Estimates for ideal, clean interfaces

compound  method  remark  work of separation [J/m2]
R32 Ni3Se2(01-12) on Cc BiScO3(010)  estimated r²SCAN+rVV10  this method failed a lab check: work of separation  0.74
P6/mmm ZrB2(10-11) on R-3m BaSiF6(11-20)  estimated r²SCAN+rVV10  this method failed a lab check: work of separation  0.58
rhombohedral LaAlO$_3$(10$\bar{1}$4)/orthorhombic BiVO$_4$(010) interface  estimated r²SCAN+rVV10  -  1.04
MgTiO$_3$(10$\bar{1}$4)/Hf(0001) interface  estimated r²SCAN+rVV10  this method failed a lab check: a work of adhesion's change between two substrates  2.16
cubic Fe(111)/antifluorite Ir$_2$P(111) interface  estimated r²SCAN+rVV10  -  5.03
R-3m Bi4Se3(0001) on P63/mmc LaSeF(0001)  estimated r²SCAN+rVV10  this method failed a lab check: work of separation  0.52
Pbcn Mo2C(101) on I-42m Cu2CdGeTe4(103)  estimated r²SCAN+rVV10  this method failed a lab check: work of separation  2.51
Fm-3m KH(100) on P63mc CdBr2(0001) [4H polytype]  estimated r²SCAN+rVV10  -  0.18
Cmcm TaB(010) on R-3m AgInO2(11-20)  estimated r²SCAN+rVV10  this method failed a lab check: work of separation  3.6
orthorhombic ZrSi(001)/cubic Mo$_3$Si(100) interface  estimated r²SCAN+rVV10  -  4.22
fcc Cu(110)/hexagonal K$_3$Sb(0001) interface  estimated r²SCAN+rVV10  this method failed a lab check: work of separation  0.88
hexagonal Re(10$\bar{1}$1)/tetragonal Nb$_3$Si$_2$(100) interface  estimated r²SCAN+rVV10  -  4.81